These calculated values have been blurred a little, so none is exact.

Using approximate r2SCAN+rVV10 with HSE06 band edges, we find that the φBp for the graphite/1L-PtTe2 contact (remark: this method failed a lab check: a barrier's change between two contacts, against spectra) is 0.10 eV.
For the unrelaxed W_sep for a crystalline Ru electrode on Al2O3, with 2 interfacial O atoms per nm² (remark: a learned potential made the glass), the approximate r²SCAN value is 1.02 J m⁻².
System: the (F_C + Ga_Si) complex in 4H-carborundum; functional: approximate r²SCAN; energy of the lowest-lying structure found with net charge +2 and pair distance 3.61 Å, referenced to the closest pair: about 1.4 eV.
The approximate r²SCAN value of the E_seg per defect for a Σ17(530) grain boundary in Mo with S in hole 1 and O in hole 3 is about -2.8 eV.
For reference, the approximate HSE06 segregation energy from bulk Ge for N in place of Ge or Si at the interface of Ge on Si(001) (1.69×10¹⁴ per cm²) (remark: another sort of site lies lower) is -0.4 eV.
The approximate PBE0 functional places the pair binding energy (energy cost of separating the pair) for (F_O-In_Sn)^0 formed from F_O^+ + In_Sn^- for F on O's site next to In on Sn's site in rutile SnO2 (P42/mnm) at 1.1 eV.
Result for F-43m GaAs(110) on Fm-3m CaF2(110), approximate r2SCAN+rVV10 with HSE06 band edges level, valence-band edge of GaAs above that of CaF2: about 6.3 eV.
If you need the barrier to long-range migration in three dimensions for migration of the boron interstitial in zincblende gallium(III) antimonide (charge state +1), approximate HSE06 gives about 0.62 eV.
The predicted ΔΦBn for B for Si in plane 2 (site 2, with 1 Ti and 4 Si as neighbours) at a contact of amorphous Ti0.50Si0.50 on Si, sample 26, using approximate HSE06 + SOC, is about 0.25 eV.
